Output of a DFT surrogate for possibly hypothetical materials:

orthorhombic ScCrO4 (space group Cmmm) was studied in ML-r2SCAN+U, where its largest local moment equals 0.99 Bohr magnetons.